Cr (110) coating on wolframite-structured InTaO₄ (−111)
functional: ML-r2SCAN+rVV10
remark: this method failed a lab check
work of separation: 2.30 J/m^2

orthorhombic CsInTe₂ (space group Cmc2₁)
functional: ML-r2SCAN
static dielectric constant ε_0: 9.6